Approximate values: calculated results with some random noise added.

For AlSb/Al0.4375Ga0.5625As0.0625Sb0.9375 on GaSb(001), the hole barrier from the first layer into the second expected from approximate HSE06+SOC is -0.28 eV.
Question: For the interface of In0.1875Al0.3125Ga0.5P with GaP, (001) orientation, at the in-plane lattice constant of GaP, what is the hole barrier from the first layer into the second in approximate HSE06+SOC? Answer: about -0.19 eV.
Method: approximate dielectric-dependent hybrid+SOC; property: hole barrier from the first layer into the second; structure: LaGa0.25Sc0.75O3/Ba0.5Ca0.5SnO3 on GdScO3(001); value: 0.8 eV.
The approximate HSE06+SOC data give the hole barrier from the first layer into the second for the interface of GaP0.25Sb0.75 with In0.6875Al0.3125As, (001) orientation, at the in-plane lattice constant of InP as about 0.7 eV.
The predicted hole barrier from the first layer into the second for the interface of CdS0.25Te0.75 with Hg0.3125Cd0.6875S0.5Te0.5, (110) orientation, at the in-plane lattice constant of Zn0.4375Mg0.5625Te, using approximate HSE06+SOC, is about 0.2 eV.
Within approximate HSE06+SOC, the hole barrier from the first layer into the second for the interface of In0.1875Al0.8125As0.375Sb0.625 with GaSb, (001) orientation, at the in-plane lattice constant of GaSb comes to -0.79 eV.
Approximate dielectric-dependent hybrid+SOC predicts the hole barrier from the first layer into the second for the interface of SrZrO3 with CaZr0.5Sn0.5O3, (001) orientation, at the in-plane lattice constant of KTaO3 to be 0.14 eV.
We report the approximate HSE06+SOC hole barrier from the first layer into the second for the interface of Ge with Si, (110) orientation, at the in-plane lattice constant of Si as about 1.2 eV.
Q: What is the approximate dielectric-dependent hybrid+SOC hole barrier from the first layer into the second for β-In0.25Ga1.75O3/β-Al0.25Ga1.75O3 on β-Al0.25Ga1.75O3(001) (remark: this method failed a lab check: barrier for holes)? A: about -0.1 eV.
The hole barrier from the first layer into the second for the interface of β-Al0.75In0.5Ga0.75O3 with β-Al1.25In0.25Ga0.5O3, (−201) orientation, at the in-plane lattice constant of β-Ga2O3 (remark: this method failed a lab check: barrier for holes), according to approximate dielectric-dependent hybrid+SOC, is 0.55 eV.
The short answer is that the approximate HSE06+SOC hole barrier from the first layer into the second for the interface of AlSb with In0.875Ga0.125As0.75Sb0.25, (110) orientation, at the in-plane lattice constant of GaSb is about -0.41 eV.
Modelling the interface of ZnSe0.9375Te0.0625 with Ge, (110) orientation, at the in-plane lattice constant of Ge with approximate HSE06+SOC, one finds that the hole barrier from the first layer into the second is -1.12 eV.
Applied to InAs/Al0.4375Ga0.5625As0.0625Sb0.9375 on InAs(001), approximate HSE06+SOC gives the hole barrier from the first layer into the second as -0.3 eV.
The table lists the approximate HSE06+SOC hole barrier from the first layer into the second for the interface of In0.125Ga0.875As0.375Sb0.625 with GaSb, (001) orientation, at the in-plane lattice constant of InAs as about -0.1 eV.
[approximate HSE06+SOC] The hole barrier from the first layer into the second for the interface of In0.4375Ga0.5625As with In0.0625Al0.9375As0.4375Sb0.5625, (001) orientation, at the in-plane lattice constant of InP is -0.2 eV.
